Properties predicted by machine learning for materials that may not exist (not calculations):

| compound | method | remark | mass density [g/cm3] |
|---|---|---|---|
| a-In₂O₃-Al₂O₃-SiO₂-SnO₂ (molar ratio 23.9:21:30.4:24.6) | ML-r2SCAN+rVV10 | a learned potential made the glass | 4.90 |